Values estimated by a neural network for known or invented materials.

NaTmZnWO6 (P21), temperature: 300 by ML-r²SCAN -> κ_L (avg., isotopically pure, 300 K, r2SCAN-BTE) 2.93 W/(m·K)
melt-quenched amorphous Si0.58Zr0.42Ox by ML-r²SCAN with HSE06's shift (remark: a learned potential made the glass; this method failed a lab check) -> predicted optical band gap (Tauc) 5.69 eV
Bi2O2(SeO3) (Aem2), Br on O's site by ML-r²SCAN+rVV10 with HSE06 band edges (remark: further charges may be stable) -> trap level E_t − E_v (0/1-) 2.61 eV
RhTeIn (F-43m), (111) surface by ML-RPBE -> RPBE adsorption energy of O 1.35 eV
ordered Sr0.5Ca0.5AuAs (Pmma, no. 51) by ML-r²SCAN -> predicted VBM–CBM gap 0.00 eV
amorphous Te57Zn38Zr5 oxide by ML-r²SCAN+rVV10 (remark: a learned potential made the glass) -> E 52.4 GPa
NbAg6BiTe2Se3O2 (Cmm2, no. 35) by ML-r²SCAN+rVV10 (remark: without LO-TO splitting) -> maximum zone-center phonon frequency (no LO-TO splitting) 614 1/cm
Te2P2S3 (P-1, no. 2) by ML-r²SCAN+rVV10 -> m_h* 1.20 m_e
Ni2B/InP(100) Schottky junction by ML-r²SCAN with HSE06 band edges (remark: this method failed a lab check) -> barrier height Φ_Bn 0.41 eV
Fe(110) on VC(110) (rock salt structure) by ML-r²SCAN+rVV10 (remark: this method failed a lab check) -> interfacial work of separation 5.05 J/m²
ordered NaAl4Si0.25Ge0.75 (P4/nmm, no. 129) by ML-r²SCAN -> intrinsic resistivity at 300 K 20.7 micro-ohm cm
GeOS (001) (P21/c, no. 14) by ML-r²SCAN+rVV10 -> surface energy γ 0.21 J/m²
amorphous ZrO2 with a NbSr overlayer by ML-r²SCAN (remark: a learned potential made the glass) -> W_sep (unrelaxed) 2.91 J/m²
melt-quenched amorphous S0.68As0.17Sb0.15 by ML-HSE06 (remark: a learned potential made the glass) -> predicted bandgap energy with band tails omitted 2.31 eV
Hf6Zr5Sc4Nb3C18 (R-3m), neutral C vacancy, C-rich by ML-r²SCAN -> E_f 0.13 eV
Ba2NiZn (R3m, no. 160) by ML-r²SCAN -> intrinsic resistivity at 300 K 46 micro-ohm cm
CeMg2Sc18 (P-31m, no. 162) by ML-r²SCAN -> plasma frequency 1.49 eV
WIr3/H-terminated diamond(111) Schottky junction by ML-r²SCAN with HSE06 band edges (remark: this method failed a lab check) -> barrier height Φ_Bn 4.68 eV
Zn2CdHg12Se15 (I4mm, no. 107) by ML-r²SCAN+rVV10 -> heat of formation -0.28 eV/atom
RhO2/diamond(100) Schottky junction by ML-r²SCAN -> interfacial energy γ 2.19 J/m²
CaFe4Sb2O12 (I4/m, no. 87), 300 K by ML-r²SCAN -> κ_L (isotopically pure) 4.9 W/(m·K)
melt-quenched amorphous B0.37Ta0.36Te0.27 by ML-r²SCAN with HSE06's shift (remark: a learned potential made the glass; this method failed a lab check) -> predicted optical band gap (Tauc) 2.06 eV
amorphous Si52W35Y13 oxynitride with 15% N by ML-r²SCAN+rVV10 (remark: a learned potential made the glass) -> formation energy -2.51 eV/atom
Ti2CCl2/monolayer BiOI by ML-r²SCAN+rVV10 with HSE06 band edges (remark: this method failed a lab check) -> barrier height Φ_Bn -0.04 eV